Surrogate-model predictions

When the silver–nitrogen complex (Ag(Si)–N(i)) in Si-I is calculated with surrogate HSE, the binding energy (positive if they attract) (Ag_Si(0) + N_i(0) → Ag_Si–N_i(0)) is 1.45 eV.

We ran estimated HSE on the lithium–lithium complex (Li(i)–Li(i)) in wurtzite GaN and found that its binding energy (positive if they attract) (Li_i(+1) + Li_i(+1) → Li_i–Li_i(+2)) is -0.29 eV.

We ran ML-HSE on the nitrogen–sodium complex (N(i)–Na(i)) in monoclinic HfO2 (P2_1/c, monoclinic) and found that its binding energy (positive if they attract) (N_i(+1) + Na_i(+1) → N_i–Na_i(+2)) is 0.02 eV.

We ran ML-HSE on Na on La's site next to interstitial Cl in rhombohedral LaAlO3 (R-3c) and found that its binding energy (positive if they attract) (Fermi level at mid-gap) is 0.7 eV.

When Sc on Si's site next to Te on O's site in α-quartz SiO2 (P3221) is calculated with estimated HSE, the binding energy (positive if they attract) (between neutral defects) is 2.88 eV.

We ran estimated HSE on the chromium–sodium complex (Cr(i)–Na(i)) in diamond-cubic Ge and found that its binding energy (positive if they attract) (Cr_i(0) + Na_i(+1) → Cr_i–Na_i(+1)) is 0.37 eV.

When Cu on C's site next to interstitial H in 4H-SiC (P63mc) is calculated with ML-HSE, the binding energy (positive if they attract) (Cu_C(-1) + H_i(+1) → Cu_C–H_i(0)) is 2.06 eV.

We ran estimated HSE on the platinum–carbon complex (Pt(Si)–C(i)) in zinc blende Si0.5Ge0.5 (ordered mixed crystal) and found that its binding energy (positive if they attract) (between neutral defects) is 1.11 eV.

When the rhenium–nickel complex (Re(B)–Ni(i)) in cubic BAs is calculated with surrogate HSE, the binding energy (positive if they attract) (Re_B(0) + Ni_i(0) → Re_B–Ni_i(0)) is 0.36 eV.

When the yttrium–vacancy complex (Y(Zn)–V(Zn)) in sphalerite ZnTe is calculated with ML-HSE, the binding energy (positive if they attract) (Y_Zn(+1) + v_Zn(0) → Y_Zn–v_Zn(+1)) is 0.46 eV.

We ran surrogate HSE on the barium–nitrogen complex (Ba(Ga)–N(P)) in zinc blende GaP and found that its binding energy (positive if they attract) (between neutral defects) is 0.99 eV.

We ran ML-HSE on the magnesium–phosphorus complex (Mg(Al)–P(Al)) in wurtzite AlN and found that its binding energy (positive if they attract) (Mg_Al(-1) + P_Al(+2) → Mg_Al–P_Al(+1)) is 1.22 eV.

When the chlorine–tin complex (Cl(O)–Sn(Al)) in corundum (Al2O3) is calculated with ML-predicted HSE, the binding energy (positive if they attract) (Cl_O(+1) + Sn_Al(-1) → Cl_O–Sn_Al(0)) is 0.99 eV.

When a hafnium–silicon divacancy (V(Hf)–V(Si)) in zircon-type HfSiO4 is calculated with estimated HSE, the binding energy (positive if they attract) (v_Hf(0) + v_Si(0) → v_Hf–v_Si(0)) is 1.87 eV.

We ran surrogate HSE on La on Mo's site next to interstitial H in 2H-MoS2 (P63/mmc) and found that its binding energy (positive if they attract) (La_Mo(-1) + H_i(+1) → La_Mo–H_i(0)) is 0.89 eV.

When the yttrium–iron complex (Y(Sr)–Fe(i)) in tetragonal SrTiO3 is calculated with ML-estimated HSE, the binding energy (positive if they attract) (Y_Sr(+1) + Fe_i(+3) → Y_Sr–Fe_i(+4)) is -0.04 eV.

When the sulfur–hydrogen complex (S(O)–H(i)) in bixbyite In2O3 (Ia-3, cubic) is calculated with ML-estimated HSE, the binding energy (positive if they attract) (S_O(+6) + H_i(+1) → S_O–H_i(+7)) is -1.63 eV.

We ran estimated HSE on the zinc–oxygen complex (Zn(Zr)–O(i)) in monoclinic ordered Hf0.5Zr0.5O2 (Pc, monoclinic) (ordered mixed crystal) and found that its binding energy (positive if they attract) (Zn_Zr(-4) + O_i(-2) → Zn_Zr–O_i(-6)) is -0.19 eV.

When the carbon–lithium complex (C(O)–Li(Zn)) in zincite (ZnO) is calculated with estimated HSE, the binding energy (positive if they attract) (C_O(+4) + Li_Zn(0) → C_O–Li_Zn(+4)) is 3.57 eV.

We ran ML-HSE on the magnesium–zinc complex (Mg(W)–Zn(W)) in 2H-WSe2 and found that its binding energy (positive if they attract) (Mg_W(-1) + Zn_W(0) → Mg_W–Zn_W(-1)) is 1.05 eV.

We ran estimated HSE on the iodine–magnesium complex (I(N)–Mg(Si)) in beta-Si3N4 and found that its binding energy (positive if they attract) (between neutral defects) is 8.14 eV.

When the hydrogen–manganese complex (H(i)–Mn(i)) in cubic Cu2O (Pn-3m, cubic) is calculated with ML-predicted HSE, the binding energy (positive if they attract) (Fermi level at the conduction band's bottom) is 0.77 eV.

We ran ML-predicted HSE on the boron–nitrogen complex (B(La)–N(O)) in A-type La2O3 and found that its binding energy (positive if they attract) (Fermi level at mid-gap) is 0.52 eV.

We ran ML-estimated HSE on C on Zr's site next to Ga on Zr's site in monoclinic ZrO2 (P21/c) and found that its binding energy (positive if they attract) (C_Zr(-2) + Ga_Zr(-1) → C_Zr–Ga_Zr(-3)) is 0.25 eV.

We ran ML-estimated HSE on the phosphorus–silicon complex (P(Ga)–Si(Ga)) in cubic GaAs and found that its binding energy (positive if they attract) (between neutral defects) is 0.19 eV.

We ran ML-predicted HSE on the tin–hydrogen complex (Sn(Ga)–H(i)) in monoclinic InGaZnO4 (P2/m, monoclinic) (ordered mixed crystal) and found that its binding energy (positive if they attract) (between neutral defects) is -0.36 eV.

When the molybdenum–yttrium complex (Mo(Sn)–Y(Sn)) in rutile SnO2 is calculated with surrogate HSE, the binding energy (positive if they attract) (Fermi level at mid-gap) is 1.24 eV.

When C on Ga's site next to Se on O's site in beta-Ga2O3 (C2/m) is calculated with estimated HSE, the binding energy (positive if they attract) (C_Ga(+1) + Se_O(0) → C_Ga–Se_O(+1)) is 1.14 eV.

We ran ML-estimated HSE on Br on O's site next to S on O's site in anatase TiO2 (I41/amd) and found that its binding energy (positive if they attract) (Fermi level at the host's own trapped hole's level) is -2.7 eV.

When the lithium–phosphorus complex (Li(In)–P(In)) in CuAu-I ordered In0.5Ga0.5As (P-4m2, tetragonal) (ordered mixed crystal) is calculated with surrogate HSE, the binding energy (positive if they attract) (Fermi level at mid-gap) is 1.11 eV.

We ran surrogate HSE on the lanthanum–nitrogen complex (La(Cd)–N(i)) in zinc blende CdTe and found that its binding energy (positive if they attract) (Fermi level at the valence band's top) is 0.01 eV.

We ran ML-estimated HSE on the gallium–copper complex (Ga(Ge)–Cu(i)) in argutite (GeO2) and found that its binding energy (positive if they attract) (Ga_Ge(-1) + Cu_i(+1) → Ga_Ge–Cu_i(0)) is 0.61 eV.